Bi<sub>2</sub>In<sub>12</sub>Ta<sub>6</sub>N<sub>3</sub> [No. 5] | ML-r²SCAN | orientation-averaged linear expansion coefficient α(300 K): 11.8 10⁻⁶/K
NbSi<sub>3</sub> [No. 63] | ML-r2SCAN, quasi-harmonic to first order | r2SCAN-calculated average linear thermal expansivity at T = 300 K: 7.4 10⁻⁶/K
Mg<sub>6</sub>Ti<sub>15</sub>Si<sub>6</sub>Te<sub>13</sub>Ir<sub>4</sub> [No. 127] | ML-r2SCAN, quasi-harmonic to first order | r2SCAN-calculated average linear thermal expansivity at T = 300 K: 10.3 10⁻⁶/K
OB<sub>2</sub> [No. 191] | ML-r²SCAN | orientation-averaged linear expansion coefficient α(300 K): 5.0 10⁻⁶/K
nickel monosulfide (NiS) [No. 62] | ML-r2SCAN, quasi-harmonic to first order | r2SCAN-calculated average linear thermal expansivity at T = 300 K: 11.3 10⁻⁶/K
InTi<sub>2</sub>Zr [No. 123] | ML-r²SCAN | orientation-averaged linear expansion coefficient α(300 K): 9.0 10⁻⁶/K
IrBi2In7Sr14 [P-3m1] | ML-r2SCAN, quasi-harmonic to first order | r2SCAN-calculated average linear thermal expansivity at T = 300 K: 17.5 10⁻⁶/K
Zn3BeSe4 [P-43m] | ML-r²SCAN | orientation-averaged linear expansion coefficient α(300 K): 8.3 10⁻⁶/K
InAgFr<sub>2</sub>F<sub>6</sub> [No. 225] | ML-r2SCAN, quasi-harmonic to first order | r2SCAN-calculated average linear thermal expansivity at T = 300 K: 20.7 10⁻⁶/K
CuTi4 [Cmmm] | ML-r2SCAN, quasi-harmonic to first order | r2SCAN-calculated average linear thermal expansivity at T = 300 K: 9.3 10⁻⁶/K
Pd<sub>2</sub>Ti [No. 70] | ML-r²SCAN | orientation-averaged linear expansion coefficient α(300 K): 11.8 10⁻⁶/K
SrB<sub>2</sub>Se<sub>4</sub> [No. 9] | ML-r2SCAN+rVV10 | orientation-averaged linear expansion coefficient α(300 K): 13.3 10⁻⁶/K
Ba2Ti7O16 [R-3] | ML-r²SCAN | orientation-averaged linear expansion coefficient α(300 K): 9.8 10⁻⁶/K
BaAlCuO2(BO3) [P4bm] | ML-r2SCAN, quasi-harmonic to first order | r2SCAN-calculated average linear thermal expansivity at T = 300 K: 9.1 10⁻⁶/K
Ga<sub>2</sub>Mn<sub>5</sub>C<sub>3</sub> [No. 166] | ML-r2SCAN, quasi-harmonic to first order | r2SCAN-calculated average linear thermal expansivity at T = 300 K: 10.5 10⁻⁶/K
In<sub>3</sub>KS<sub>5</sub> [No. 12] | ML-r2SCAN, quasi-harmonic to first order | r2SCAN-calculated average linear thermal expansivity at T = 300 K: 17.3 10⁻⁶/K